ML-DFT-HSE06 gives tetragonal Si3Sn3Ir2S16 (P4/mmm) an estimated bandgap energy of 1.42 eV. ML-DFT-HSE06 gives monoclinic Au2SeO6 (P21/c) an estimated bandgap energy of 2.31 eV. ML-DFT-HSE06 predicts that monoclinic Sr6Sc2GeS (P21/c) has an estimated bandgap energy of 0.00 eV. ML-DFT-HSE06 predicts that VIn3P2O12 (P212121) has an estimated bandgap energy of 4.34 eV. ML-DFT-HSE06 gives Ti2I3Br3 (P-62m) an estimated bandgap energy of 2.14 eV. ML-DFT-HSE06 predicts that cubic Rb2AmSnO6 (Fm-3m) has an estimated bandgap energy of 1.96 eV. ML-DFT-HSE06 gives hexagonal Y4SeS3 (P63/mmc) an estimated bandgap energy of 0.00 eV. ML-DFT-HSE06 gives orthorhombic Zr34Mo2O37 (Amm2) an estimated bandgap energy of 0.00 eV. ML-DFT-HSE06 gives ZnN4H8Mg (P21) an estimated bandgap energy of 4.38 eV. ML-DFT-HSE06 gives orthorhombic GaAlSe3 (P222) an estimated bandgap energy of 2.58 eV. ML-DFT-HSE06 predicts that tetragonal BaCaSe2 (I41/amd) has an estimated bandgap energy of 2.87 eV. ML-DFT-HSE06 gives trigonal Ba3WO6 (P3) an estimated bandgap energy of 4.44 eV. ML-GW (G₀W₀@r2SCAN) gives AgMg2AlTe4 (I-42m) an estimated bandgap energy of 3.12 eV. ML-DD-r2SCANH with spin-orbit coupling gives trigonal ScAl2N3 (P-3m1) an estimated bandgap energy of 2.93 eV. ML-DFT-HSE06 gives monoclinic KGe2SbTe5 (Pm) an estimated bandgap energy of 0.70 eV. ML-DFT-HSE06 gives AgBe2BS4 (Pmn21) an estimated bandgap energy of 3.89 eV.